Machine-learning estimates, not calculations

With surrogate HSE06, we obtain for Ti migration by the vacancy mechanism in SiC (F-43m) (3C, on Si's site, paired with a vacancy of Si, charge -2) a kinetic barrier to long-range diffusion of 4.21 eV.